Learned estimates of DFT results for real and hypothetical materials:

Q: What does ML-r²SCAN with HSE06 band edges give for Pm_Cd in Cd2(SO4)(OH)2 in C2/c (under the most favorable growth conditions for the defect) (remark: further charges may be stable)?
A: The formation energy with Fermi level in mid gap is 0.51 eV.

Q: What does ML-r2SCAN give for V6CoNi in Cmmm?
A: The plasma frequency is 3.40 eV.

Task: estimate the ML-r²SCAN with HSE06 band edges result for CuTe on top of Ge (111) (remark: this method failed a lab check).
Answer: electron barrier 0.48 eV

Task: estimate the ML-r²SCAN+rVV10 with HSE06 band edges result for the Sb (0001)/Sn-terminated CaSnO3 (010) interface.
Answer: electron barrier 1.44 eV

Task: estimate the ML-r2SCAN result for SrAgP in Pnma (temperature: 300 K).
Answer: isotopically pure lattice thermal conductivity 1.53 W/(m K)

Task: estimate the ML model of a dielectric-dependent hybrid with spin–orbit coupling result for β-Al1.25In0.5Ga0.25O3/β-Ga2O3 on β-AlIn0.5Ga0.5O3(−201) (remark: this method failed a lab check).
Answer: hole barrier from the first layer into the second 0.01 eV

Task: estimate the ML-r2SCAN result for a crystalline Tc3Mo gate electrode on a-ZrO2, with 4.5 interfacial O atoms per nm² (remark: a learned potential made the glass).
Answer: unrelaxed work of separation 2.69 J/m²

Q: What does ML-r2SCAN give for the (101) Ce3CuSi2 surface in Pnma?
A: The surface energy is 1.01 J/m2.